Compound; Symmetry; Case; Functional; Remark; Result
orthorhombic La6AgGa2; Immm; -; ML-r²SCAN; -; formation energy -0.35 eV/atom
tetragonal Li2MnVS4; I4/mcm; -; ML-r²SCAN; -; estimated band gap 0.00 eV
triclinic Zn5Fe5GaCS16; P1; -; ML-r²SCAN; -; bulk modulus 47.3 GPa
monoclinic La2V2BiAsO11; P21/c; (010) facet; ML-r²SCAN; -; ionization potential 6.59 eV
monoclinic Ba3In4Ga8Se7S14; Pc; -; ML-r²SCAN; -; hole mass 2.81 m_e
a-AsTeSe (atomic ratio As:Te:Se = 10:22:68); -; -; an ML model of a learned potential; -; density 4.59 g/cm³
rock-salt AlN; -; vanadium-on-aluminum substitution; ML-r2SCAN with HSE06 band edges; further charges may be stable; transition level above valence band (0/-1) 3.37 eV
a-GeSbSe (atomic ratio Ge:Sb:Se = 21:6:73); -; -; ML-HSE06; a learned potential made the glass; estimated gap without tail states 2.26 eV
cubic SrInSn4; F-43m; -; ML-r²SCAN; -; formation energy -0.17 eV/atom
K (110)/rhombohedral trifluoride-type AlF3 (10−10) interface; -; -; ML-r2SCAN+rVV10; this method failed a lab check; work of separation 0.59 J/m²
Pd with Si in solid solution (700 K); -; -; ML-r²SCAN; -; free energy of segregation to grain boundaries -0.93 eV
amorphous As95Al5 oxide; -; -; an ML model of a learned potential; -; density 3.48 g/cm³
monoclinic NiB2WO7; C2/m; neutral V(O) defect, oxygen chemical potential at its upper limit; ML-r2SCAN+U; -; formation energy 5.09 eV
rhombohedral MgZn3I8O24; R3; at 300 kelvin; ML-r²SCAN; -; isotopically pure lattice thermal conductivity 1.30 W/(m K)
Sb (0001)/olivine-type Mg2SiO4 (100) interface; -; -; ML-r2SCAN+rVV10 with HSE06 band edges; -; electron barrier 4.32 eV
RuSi; Pm-3m; -; ML-r²SCAN; -; plasma frequency 5.84 eV